Estimates for ideal, clean interfaces

Within estimated r²SCAN+rVV10, Fm-3m TiN(100) on I4/mmm SrGa4(112) is found to have a work of separation of 1.21 J/m². K$_{2}$O(111) deposited on SiGe(110) was studied in estimated r²SCAN+rVV10, where its work of separation equals 0.46 J/m². Rh(111) on Hf-ended SrHfO3(010) (orthorhombic perovskite structure) was studied in estimated r²SCAN+rVV10 (remark: this method failed a lab check: a work of adhesion's change between two substrates), where its work of separation equals 1.67 J/m². TiSi$_{2}$(021) [Cmcm] deposited on Rh(111) was studied in estimated r²SCAN+rVV10, where its work of separation equals 4.68 J/m². Within estimated r²SCAN+rVV10, V$_{3}$Ge(110) deposited on Ca$_{4}$As$_{2}$O(001) (remark: this method failed a lab check: work of separation) is found to have a work of separation of 1.63 J/m². ZrN(100) deposited on CaMg$_{2}$Sb$_{2}$(0001) was studied in estimated r²SCAN+rVV10 (remark: this method failed a lab check: work of separation), where its work of separation equals 1 J/m². Within estimated r²SCAN+rVV10, Pm-3m HfIr3(111) on Pm-3m Ni3Si(111) is found to have a work of separation of 4.66 J/m². PbSe(111) deposited on AlSb(111)A was studied in estimated r²SCAN+rVV10, where its work of separation equals 1.05 J/m². Within estimated r²SCAN+rVV10, LuIr$_{2}$(110) deposited on MgB$_{2}$(10$\bar{1}$1) is found to have a work of separation of 3.67 J/m². CsN$_{3}$(100) deposited on NaF(100) was studied in estimated r²SCAN+rVV10, where its work of separation equals 0.24 J/m². Within estimated r²SCAN+rVV10, FeRh(110) deposited on CuGaS$_{2}$(101) (remark: this method failed a lab check: work of separation) is found to have a work of separation of 1.76 J/m². Within estimated r²SCAN+rVV10, Nb$_{3}$S$_{4}$(11$\bar{2}$0) deposited on V$_{3}$Ge(111) is found to have a work of separation of 2.53 J/m². Within estimated r²SCAN+rVV10, AlB$_{2}$(0001) deposited on Ti$_{2}$N(110) is found to have a work of separation of 4.82 J/m². a film of RuAl(110) on anti-CdI2-type Nb$_{2}$C(01$\bar{1}$2) was studied in estimated r²SCAN+rVV10 (remark: this method has passed no lab check, and failed one on pairs that react), where its work of separation equals 3.77 J/m². a film of Ag(001) on scheelite-type SrMoO$_{4}$(001) was studied in estimated r²SCAN+rVV10 (remark: this method failed a lab check: a work of adhesion's change between two substrates), where its work of separation equals 0.55 J/m². I-43d Th3P4(110) on R3m GeTe(11-20) was studied in estimated r²SCAN+rVV10, where its work of separation equals 1.04 J/m².